A fitted model's guesses for materials that may not exist (not simulated directly)

At the ML-r²SCAN+rVV10 shifted to the HSE06 gap level, Na3SeF (Pm-3m) shows an estimated onset energy in excess of the band gap E_g of 0.05 eV.